Estimated by a model fitted to DFT

Within ML-estimated r2SCAN+rVV10, tetragonal V₃B₂(100) on tetragonal CoSn₂(101) is found to have a work of separation of 3.18 J/m².
Within ML-estimated r2SCAN+rVV10, Pm-3m TiRe(110) on P63/mmc Mo2GaC(0001) is found to have a work of separation of 5.9 J/m².
Within ML-estimated r2SCAN+rVV10, trirutile MgSb₂O₆(001) on tetragonal InGaSb₂(100) [zincblende (110)] is found to have a work of separation of 1.39 J/m².
cubic ZrO₂(111) on trigonal MgO₂H₂(0001) was studied in ML-estimated r2SCAN+rVV10, where its work of separation equals 0.49 J/m².
Within ML-estimated r2SCAN+rVV10, orthorhombic TiSi(110) on face-centered cubic Pb(100) is found to have a work of separation of 1.35 J/m².
Within ML-estimated r2SCAN+rVV10, Pm-3m HoRh(110) on Fm-3m SrF2(110) (remark: this method failed a lab check: work of separation) is found to have a work of separation of 0.84 J/m².
pyrite-type PdAs₂(100) on orthorhombic OsP₂(101) was studied in ML-estimated r2SCAN+rVV10 (remark: this method failed a lab check: work of separation), where its work of separation equals 2.76 J/m².
Within ML-estimated r2SCAN+rVV10, cubic Ir(111) on orthorhombic Cu₂SnTe₃(101) is found to have a work of separation of 2.52 J/m².
rhombohedral KDyS₂(101̄4) on rhombohedral RbTbS₂(101̄4) was studied in ML-estimated r2SCAN+rVV10, where its work of separation equals 1.01 J/m².
Within ML-estimated r2SCAN+rVV10, the Cd(0001)/YVO₄(100) interface (remark: this method failed a lab check: a work of adhesion's change between two substrates) is found to have a work of separation of 0.44 J/m².
Within ML-estimated r2SCAN+rVV10, face-centered cubic Rh(110) on cubic RuAl(110) is found to have a work of separation of 4.42 J/m².
Within ML-estimated r2SCAN+rVV10, Pnnm RuP2(010) on I4/m CsAgO(101) is found to have a work of separation of 0.51 J/m².
orthorhombic YGe(001) on perovskite Ti₃AlN(100) was studied in ML-estimated r2SCAN+rVV10, where its work of separation equals 2.3 J/m².
Within ML-estimated r2SCAN+rVV10, monoclinic HfZrO₄(001) [ferroelectric hafnia (100)] on cubic antiperovskite Sr₃BiN(100) is found to have a work of separation of 2.02 J/m².
tetragonal Mn₃Ga(001) on B2 TbZn(100) was studied in ML-estimated r2SCAN+rVV10, where its work of separation equals 2.99 J/m².
P21/m TiS3(10-1) on Fd-3m Ge(111) was studied in ML-estimated r2SCAN+rVV10, where its work of separation equals 0.92 J/m².
hexagonal MoP(0001) on trigonal MgO₂H₂(0001) was studied in ML-estimated r2SCAN+rVV10 (remark: this method failed a lab check: work of separation), where its work of separation equals 0.73 J/m².
hexagonal AlB₂(0001) on orthorhombic YAlO₃(110) was studied in ML-estimated r2SCAN+rVV10 (remark: this method failed a lab check: work of separation), where its work of separation equals 1.3 J/m².
hexagonal Hf₂S(0001) on tetragonal RbAgO(101) was studied in ML-estimated r2SCAN+rVV10 (remark: this method failed a lab check: work of separation), where its work of separation equals 0.65 J/m².
Within ML-estimated r2SCAN+rVV10, I-42d MgGeAs2(001) on I4/mmm Ca4As2O(101) is found to have a work of separation of 1.1 J/m².
the AgMg(110)/baddeleyite-structured ZrO₂(1̄11) interface was studied in ML-estimated r2SCAN+rVV10 (remark: this method failed a lab check: a work of adhesion's change between two substrates), where its work of separation equals 0.82 J/m².
α-Ta(110) on hexagonal CaAgAs(101̄0) was studied in ML-estimated r2SCAN+rVV10 (remark: this method failed a lab check: work of separation), where its work of separation equals 2.96 J/m².
Within ML-estimated r2SCAN+rVV10, CsCl-type TiRe(111) on orthorhombic CrB(010) is found to have a work of separation of 5.21 J/m².
Within ML-estimated r2SCAN+rVV10, trigonal Ti₂O(011̄1) on trigonal SiTe₂(011̄1) is found to have a work of separation of 2.34 J/m².